Estimates, from a fitted model

For each compound: ML-estimated modulus of rigidity [GPa]; ML-estimated compression modulus [GPa]; ML-estimated highest phonon frequency [cm⁻¹]
La$_2$AlPd$_9$: 53 136 252
KBaAl$_3$F$_{12}$: 32.3 53 703
Tb$_3$AlN$_{0.752}$As$_{0.188}$O$_{0.055}$: 62 88 406
Re0.95Cl0.05O2: 106 258 801
Ga$_4$Ge: 28.6 61 233
Rh$_3$Al$_{0.8}$Ta$_{0.3}$Co$_{1.8}$: 97 228 305
Ti$_8$Si$_7$Sn: 95 139 463
Fe$_3$Ni$_3$PdPt$_3$: 74 205 265
tritungsten carbide: 167 359 610
Ba2YNi3O7 (Pmmm): 64 119 609
Er$_2$Ga$_8$Fe: 48.9 86 264
Ho0.95Tm0.05As12: 30.0 48.1 275
Li$_8$Cd$_2$Ge$_3$: 28.3 40.6 395
Cu2 Fe1 Tl1: 25.8 98 198
Pb$_{0.8}$As$_{0.5}$Ti$_{0.5}$Co$_{0.2}$O$_3$: 34.2 76 901
InAlF6: 38.2 23.6 661
Tb$_3$GaSi: 48.0 69 282
CoBr$_4$K$_2$: 7.0 14.3 228
Na0.194Li0.776Mn1.61Ni0.42O4: 55 118 662
NaMgN: 51 75 505
CaSiO$_2$: 49.3 85 848
tellurium monoxide: 24.0 33.5 530
Ti2AlC0.6N0.4 (P63/mmc): 121 152 660
Cu$_4$FeSn: 52 131 262